Surrogate-model predictions

crystal  method  work of separation per unit area [J/m^2]
film of zirconium tritelluride (001) (P21/m) on niobium phosphide (001) (I41md)  ML-r2SCAN+rVV10  2.23
film of nickel arsenide (10-10) (P63/mmc) on niobium(110) (Im-3m)  ML-r2SCAN+rVV10  3.22